Approximate values: calculated results with some random noise added.

Our approximate DFT-HSE06 estimate of the binding energy E_b (Fermi level in the middle of the gap, positive = bound) for an oxygen dopant on a carbon site complexed with a scandium dopant on a silicon site in 4H-SiC is about 2.60 eV.
Approximate DFT-r2SCAN predicts the binding energy E_b ((As_{Ge}-N_{Ge})⁰ from As_{Ge}¹⁺ + N_{Ge}¹⁻, positive = bound) for As on Ge's site next to N on Ge's site in diamond-cubic Ge (Fd-3m) to be 1.13 eV.
For C on O's site next to interstitial H in beta-Ga2O3 (C2/m), we find the approximate PBE0 binding energy E_b ((C_{O}-H_{i})¹⁺ from C_{O}⁰ + H_{i}¹⁺, positive = bound) to be -0.1 eV.
With exchange and correlation described by approximate PBE0, the binding energy E_b ((In_{Hf}-Cu_{i})²⁺ from In_{Hf}¹⁻ + Cu_{i}³⁺, positive = bound) for an indium dopant on a hafnium site complexed with copper in an interstitial position in baddeleyite-type HfO2 is 1.08 eV.
Based on approximate DFT-HSE06, the binding energy E_b (Fermi level at the conduction band minimum, positive = bound) for an yttrium dopant on an aluminum site complexed with a zinc dopant on an aluminum site in AlN is estimated at about 0.2 eV.
The approximate DFT-HSE06 number for the binding energy E_b (Fermi level at the valence band maximum, positive = bound) of C on B's site next to Mg on B's site in h-BN (P63/mmc) is -0.21 eV.
For N on O's site next to Ti on Hf's site in HfZrO4 (Pc, an ordered alloy), the binding energy E_b ((N_{O}-Ti_{Hf})²⁻ from N_{O}¹⁻ + Ti_{Hf}¹⁻, positive = bound) at the approximate PBE0 level of theory is about -0.49 eV.
Approximate DFT-HSE06 | a magnesium dopant on an aluminum site complexed with a magnesium dopant on an aluminum site in AlN | binding energy E_b (Fermi level in the middle of the gap, positive = bound) | -0.6 eV
Approximate DFT-HSE06 predicts the binding energy E_b ((Al_{Ga}-v_{Ga})²⁻ from Al_{Ga}⁰ + v_{Ga}²⁻, positive = bound) for an aluminum dopant on a gallium site complexed with a missing gallium atom in monoclinic Ga2O3 (remark: the host may rearrange around Al_Ga–v_Ga(-2); Al_Ga–v_Ga can rearrange into a lower defect; the host may rearrange around v_Ga(-2); v_Ga can rearrange into a lower defect) to be about 0.18 eV.
The approximate DFT-HSE06 prediction for the binding energy E_b (Fermi level at the conduction band minimum, positive = bound) of a boron dopant on a gallium site complexed with a tin dopant on a gallium site in GaN is 0.14 eV.
With the approximate PBE0 functional, the binding energy E_b ((F_{O}-v_{Zr})¹⁻ from F_{O}¹⁺ + v_{Zr}²⁻, positive = bound) for F on O's site next to a vacancy of Zr in ZrSiO4 (I41/amd) works out to 2.0 eV.
For a boron dopant on a silicon site complexed with an antimony dopant on a silicon site in zinc-blende Si0.5Ge0.5 (modeled as an ordered alloy) (remark: B_Si(-1) can rearrange into a lower defect), the binding energy E_b ((B_{Si}-Sb_{Si})⁰ from B_{Si}¹⁻ + Sb_{Si}¹⁺, positive = bound) expected from approximate DFT-r2SCAN is 0.36 eV.
As for indium on a lattice site complexed with tellurium on a lattice site in Si, the binding energy E_b ((In_{Si}-Te_{Si})⁰ from In_{Si}¹⁻ + Te_{Si}¹⁺, positive = bound) with approximate DFT-HSE06 comes out at 0.86 eV.
Note on Al on Zn's site next to interstitial H in ZnTe (F-43m): binding energy E_b ((Al_{Zn}-H_{i})⁰ from Al_{Zn}¹⁺ + H_{i}¹⁻, positive = bound) with approximate DFT-HSE06 is about 0.98 eV.
Based on approximate DFT-HSE06, the binding energy E_b ((Bi_{Si}-Bi_{Si})¹⁺ from Bi_{Si}⁰ + Bi_{Si}¹⁺, positive = bound) for bismuth on a lattice site complexed with bismuth on a lattice site in Si is estimated at 0.06 eV.
